# Output of a DFT surrogate for possibly hypothetical materials (not first-principles results)

[ML-r2SCAN] Cu3PaSe4 (P-43m): cohesive energy = 4.22 eV/atom
[ML-r2SCAN] Ca2IrFe3 (R-3m, no. 166): mean interband ε2 from 800 to 2500 nm = 40.5
[ML-r2SCAN] Ba3Sr2CaGa3Ir2 (P4mm, no. 99): reflectance (550 nm) = 47.3 %
[ML-HSE06] Sc2Ge4O11 (C222_1, no. 20): estimated least direct gap = 5.55 eV
[ML-r2SCAN] Sr5As4Te (Immm, no. 71): volume = 31.3 Å³/atom
[ML-r2SCAN] NbScIrAg (F-43m, no. 216): reflectance (633 nm) = 55.7 %
[ML-r2SCAN] Po2Pt2Ge (Immm, no. 71): elastic constant (C66) = 39.4 GPa
[ML-r2SCAN+rVV10] K3LaSb2 (Ibam): hole mass (along c) = 0.93 m_e
[ML-r2SCAN+rVV10] Fddd TiSi2(010)/P6_3/mmc InGaO3(0001) stack: shortest distance across = 1.67 Å
[ML-r2SCAN+rVV10] P2S5 (phosphorus pentasulfide) (C2/c, no. 15): Debye temperature of the mean phonon frequency = 532 K
[ML-r2SCAN] Sc2Rh5Ga (Pbam, no. 55): universal anisotropy index = 0.273
[ML-r2SCAN] Ga0.52Ni0.48 glass (remark: a learned potential made the glass): mean coordination = 11.3